Estimates for ideal, clean interfaces

Calculations on tetragonal Co2B (101) on hexagonal Cr2AlC (0001) with ML-estimated r²SCAN+rVV10 yield a work of separation per unit area of 5.49 J/m2.

With ML-estimated r²SCAN+rVV10, we obtain for P6/mmm MgB2(10-11) on F-43m CdSe(100) (remark: this method failed a lab check: work of separation) a work of separation per unit area of 1.13 J/m2.

With ML-estimated r²SCAN+rVV10, we obtain for P-3m1 Ta2C(0001) on Pm-3m Cu3Au(100) a work of separation per unit area of 4.74 J/m2.

Calculations on orthorhombic Ca3SiO (110) on trigonal Nd2O2Se (0001) with ML-estimated r²SCAN+rVV10 yield a work of separation per unit area of 0.91 J/m2.

With ML-estimated r²SCAN+rVV10, we obtain for hexagonal PbI2 (0001) on cubic NaF (100) a work of separation per unit area of 0.18 J/m2.

With ML-estimated r²SCAN+rVV10, we obtain for hexagonal WN (10-12) on orthorhombic Cu3Sn (100) a work of separation per unit area of 3.34 J/m2.

With ML-estimated r²SCAN+rVV10, we obtain for monoclinic Pd7Se2 (001) on rhombohedral Zr3O (10-11) a work of separation per unit area of 4.29 J/m2.

With ML-estimated r²SCAN+rVV10, we obtain for the interface between Ce (001) and MoC (10−10) (remark: this method has passed no lab check, and failed one on pairs that react) an interface separation energy of 4.19 J/m2.

Calculations on L12 ThRh3 (110) on hexagonal SrCuAs (10-12) with ML-estimated r²SCAN+rVV10 (remark: this method failed a lab check: work of separation) yield a work of separation per unit area of 2.71 J/m2.

Calculations on hexagonal MoTe2 (0001) on orthorhombic LaOS (110) with ML-estimated r²SCAN+rVV10 yield a work of separation per unit area of 0.41 J/m2.

Calculations on rhombohedral SmSI (0001) on tetragonal MgSiAs2 (100) with ML-estimated r²SCAN+rVV10 yield a work of separation per unit area of 0.27 J/m2.

With ML-estimated r²SCAN+rVV10, we obtain for Im-3m Mo(111) on P63/m Si3N4(10-10) (remark: this method failed a lab check: work of separation) a work of separation per unit area of 3.13 J/m2.

Calculations on P42/mnm MoO2(001) on R-3m Pt3Te4(0001) with ML-estimated r²SCAN+rVV10 yield a work of separation per unit area of 0.94 J/m2.

With ML-estimated r²SCAN+rVV10, we obtain for P63/mmc Co(10-10) on R-3m RbHoSe2(11-20) (remark: this method failed a lab check: work of separation) a work of separation per unit area of 1.43 J/m2.

Calculations on cubic GaSb (110) on tetragonal GeO2 (110) with ML-estimated r²SCAN+rVV10 yield a work of separation per unit area of 0.87 J/m2.

Calculations on CrSi2-type NbGe2 (0001) on CuAu-type NbIr (101) with ML-estimated r²SCAN+rVV10 yield a work of separation per unit area of 4.2 J/m2.

Calculations on hexagonal Ru7B3 (10-10) on rhombohedral Ga2O3 (01-12) with ML-estimated r²SCAN+rVV10 (remark: this method failed a lab check: work of separation) yield a work of separation per unit area of 1.94 J/m2.

Calculations on cubic ZrRh3 (110) on orthorhombic CaAg (001) with ML-estimated r²SCAN+rVV10 yield a work of separation per unit area of 3.04 J/m2.

Calculations on Pm-3m SrHg(110) on Fddd InOF(100) with ML-estimated r²SCAN+rVV10 (remark: this method failed a lab check: work of separation) yield a work of separation per unit area of 2.7 J/m2.

Calculations on monoclinic TiO (201) on hexagonal NbN (10-12) with ML-estimated r²SCAN+rVV10 yield a work of separation per unit area of 3.25 J/m2.

With ML-estimated r²SCAN+rVV10, we obtain for Pm-3m PrB6(111) on F-43m TiNiSn(110) (remark: this method failed a lab check: work of separation) a work of separation per unit area of 2.31 J/m2.

Calculations on P-3m1 Ti2O(0001) on P63/mmc Zr(0001) with ML-estimated r²SCAN+rVV10 yield a work of separation per unit area of 4.05 J/m2.

With ML-estimated r²SCAN+rVV10, we obtain for monoclinic CuAl (001) on CsCl-type HoMg (100) a work of separation per unit area of 3.19 J/m2.

With ML-estimated r²SCAN+rVV10, we obtain for tetragonal Mo2B (001) on 3C-Ag (110) a work of separation per unit area of 2.74 J/m2.

Calculations on cubic SrHg (111) on tetragonal Nb5Si3 (101) with ML-estimated r²SCAN+rVV10 yield a work of separation per unit area of 2.05 J/m2.

Calculations on tetragonal Nb4O5 (100) on body-centered cubic Ta (110) with ML-estimated r²SCAN+rVV10 yield a work of separation per unit area of 4.26 J/m2.

With ML-estimated r²SCAN+rVV10, we obtain for hexagonal Ru (0001) on orthorhombic BaI2 (001) (remark: this method failed a lab check: work of separation) a work of separation per unit area of 0.78 J/m2.

Calculations on L12 TmIn3 (111) on cubic FeRh (111) with ML-estimated r²SCAN+rVV10 yield a work of separation per unit area of 2.98 J/m2.

With ML-estimated r²SCAN+rVV10, we obtain for face-centered cubic Al (111) on hexagonal Zr5Ge3 (10-10) a work of separation per unit area of 3.19 J/m2.

Calculations on tetragonal Ta5Si3 (101) on tetragonal KAgO (110) with ML-estimated r²SCAN+rVV10 (remark: this method failed a lab check: work of separation) yield a work of separation per unit area of 2.08 J/m2.

With ML-estimated r²SCAN+rVV10, we obtain for P-6m2 WC(10-10) on Cmcm BaPd(010) a work of separation per unit area of 1.97 J/m2.

Calculations on rhombohedral CrCl3 (0001) on loellingite FeAs2 (010) with ML-estimated r²SCAN+rVV10 yield a work of separation per unit area of 0.28 J/m2.